# Learned estimates of DFT results for known or invented materials (not first-principles results)

Calculations on the junction between strontium zirconate and LaIn0.25Y0.75O3 (substrate: BiScO3(001)) with an ML model of a dielectric-dependent hybrid+SOC (remark: this method failed a lab check) yield an electron barrier from the first layer into the second of 1.0 eV.
Calculations on the (100) surface of Ti4MoRh3 [I4/mmm] with ML-r²SCAN yield a work function of 4.5 eV.
Calculations on the (010) monoclinic Mg2HgSe3 surface [Cc, no. 9] with ML-r2SCAN+rVV10 yield an ionization potential of 6.3 eV.
Calculations on orthorhombic Ba2La2Se5 [Pnma, no. 62] with ML-r²SCAN yield a mean electron effective mass of 0.7 electron masses.